Surrogate-model predictions

compound & symmetry & system & theory & E$_b$ (energy cost of separating the pair) for Se$_\text{O}$ (q = +2) + O$_\text{i}$ (q = 0) -> (Se$_\text{O}$-O$_\text{i}$) (q = +2) [eV] \\
\hline
monoclinic hafnium oxide & P2$_1$/c & selenium substitutional on oxygen adjacent to interstitial oxygen & estimated HSE06 hybrid DFT & 2.79 \\